Estimates for ideal, clean interfaces

We ran ML-r2SCAN+rVV10 on the TiO(201)/Ba2ZrO4(001) interface (remark: this method failed a lab check: work of separation) and found that its W_sep is 1.74 J/m². We ran ML-r2SCAN+rVV10 on the Ag3Sn(001)/Pt(100) interface and found that its W_sep is 3.19 J/m². We ran ML-r2SCAN+rVV10 on the TaB(010)/ThTe(111) interface and found that its W_sep is 2.91 J/m². When Fm-3m CrN(100) on R-3 CaSnO3(01-12) is calculated with ML-r2SCAN+rVV10, the W_sep is 1.9 J/m². When the TaIrTe4(001)/Ta4AlC3(0001) interface is calculated with ML-r2SCAN+rVV10, the W_sep is 1.55 J/m². When the MgV2O6(001)/KAuO2(001) interface is calculated with ML-r2SCAN+rVV10, the W_sep is 0.33 J/m². We ran ML-r2SCAN+rVV10 on the V2GaC(0001)/Ru(10-10) interface and found that its W_sep is 5.88 J/m². We ran ML-r2SCAN+rVV10 on the PbF2(110)–Pb(001) interface (remark: this method failed a lab check: a work of adhesion's change between two substrates) and found that its W_sep is 0.33 J/m².